Learned estimates of DFT results for known or invented materials (not calculations)

Lu7Mn5Si2B15 (Fm-3m) by ML-r²SCAN, quasi-harmonic to first order => average linear CTE at 300 K (r2SCAN) 8 ppm/°C